A fitted model's guesses for known or invented materials.

We ran ML-r2SCAN on LaPd3 on GaN(000-1) and found that its interface energy E_int is 1.2 J/m^2.
We ran ML-r2SCAN on Zr2Rh on AlGaN2(0001) and found that its interface energy E_int is -1.0 J/m^2.